ML-r2SCAN+rVV10 predicts that monoclinic TiY2KTe6 (C2/m) has a lightness (L*) of 62.
ML-r2SCAN+rVV10 predicts that CuAu (101) on top of C40-structured tantalum disilicide (0001) (remark: this method failed a lab check) has an interfacial work of adhesion (bounded above by 2γ of the metal) of 2.9 J/m².